A fitted model's guesses (not calculations)

1. β-Al$_{1.5}$In$_{0.25}$Ga$_{0.25}$O$_{3}$–β-Al$_{1.25}$In$_{0.5}$Ga$_{0.25}$O$_{3}$ heterointerface, coherently strained to (010)-oriented β-Ga$_{2}$O$_{3}$: an ML model of a dielectric-dependent hybrid+SOC (remark: this method failed a lab check) conduction band offset ΔE$_{c}$ (positive if lower in β-Al$_{1.5}$In$_{0.25}$Ga$_{0.25}$O$_{3}$) -0.57 eV